GaTe monolayer in contact with Ga (010) by ML-r2SCAN+rVV10 → work of separation without relaxation 0.41 J/m2
PdSe2 monolayer in contact with NiSi2 (110) by ML-r2SCAN+rVV10 → work of separation without relaxation 1.46 J/m2
PdSe2 monolayer in contact with ZrSiSe by ML-r2SCAN+rVV10 → work of separation without relaxation 0.27 J/m2
α-In2Se3 monolayer (tetrahedral In down) in contact with Au (100) by ML-r2SCAN+rVV10 → work of separation without relaxation 0.57 J/m2
phosphorene monolayer in contact with graphite by ML-r2SCAN+rVV10 → work of separation without relaxation 0.34 J/m2
monolayer ZrSe2 on Co(10-10) by ML-r2SCAN+rVV10 → work of separation without relaxation 1.30 J/m2
SnSe monolayer in contact with NbS2 by ML-r2SCAN+rVV10 → work of separation without relaxation 0.49 J/m2
monolayer ZrSe2 on Cu(111) by ML-r2SCAN+rVV10 → work of separation without relaxation 1.04 J/m2
monolayer WSSe (S side down) on NiTe2 by ML-r2SCAN+rVV10 → work of separation without relaxation 0.29 J/m2
BiOBr monolayer in contact with Cu (110) by ML-r2SCAN+rVV10 → work of separation without relaxation 0.55 J/m2
monolayer Sb2Te3 on Os(0001) by ML-r2SCAN+rVV10 → work of separation without relaxation 2.02 J/m2
GeS monolayer in contact with Mo (111) by ML-r2SCAN+rVV10 → work of separation without relaxation 4.55 J/m2
monolayer α-In2Se3 (tetrahedral In down) on Ga(010) by ML-r2SCAN+rVV10 → work of separation without relaxation 0.47 J/m2
α-In2Se3 monolayer (octahedral In down) in contact with Au (110) by ML-r2SCAN+rVV10 → work of separation without relaxation 0.87 J/m2
Sb2Te3 monolayer in contact with Sc (0001) by ML-r2SCAN+rVV10 → work of separation without relaxation 4.09 J/m2
monolayer SnSe2 on Pb(100) by ML-r2SCAN+rVV10 → work of separation without relaxation 0.65 J/m2